crystal; theory; interfacial energy per unit area (γ_int) [J/m²]
TaAl3 on AlGaAs2(110); ML-r2SCAN; 1.26
SrSi/β-Ga2O3(-201); ML-r2SCAN; -3.72